Estimated by a model fitted to DFT

Crystal; Functional; Work of separation [J m⁻²]
tetragonal Zr3Te(101)/fcc gold(111) stack; surrogate r2SCAN+rVV10; 2.9